ML-r²SCAN predicts that B8O (#160) has a cohesive energy per atom of 6.34 eV atom⁻¹.

ML-r²SCAN predicts that NaSrYTeO6 (F-43m) has a cohesive energy per atom of 5.07 eV atom⁻¹.

ML-r²SCAN predicts that Ti3H (R-3m) has a cohesive energy per atom of 4.31 eV atom⁻¹.

ML-r²SCAN predicts that Mg2BeNi2 (P63mc) has a cohesive energy per atom of 3.40 eV atom⁻¹.